# Approximate values from a learned model for real and hypothetical materials (not first-principles results)

ML-HSE06 with spin–orbit coupling run on HgCdSe (Hg content 31.25%)/AlAsSb (Sb content 62.5%) heterojunction (substrate: CdSe0.875Te0.125(001)) finished: predicted first layer's gap = 0.74 eV
ML-HSE06 with spin–orbit coupling run on Al0.1875Ga0.8125As/In0.375Al0.625P on GaP(001) finished: predicted first layer's gap = 1.57 eV
ML-HSE06 with spin–orbit coupling run on AlP/AlAsP (P content 43.75%) heterojunction (substrate: In0.498Ga0.502As(001)) finished: predicted first layer's gap = 1.40 eV
ML-HSE06 with spin–orbit coupling run on In0.5625Al0.4375As0.75Sb0.25/AlGaSb (Al content 18.75%) heterojunction (substrate: InAs(001)) finished: predicted first layer's gap = 0.86 eV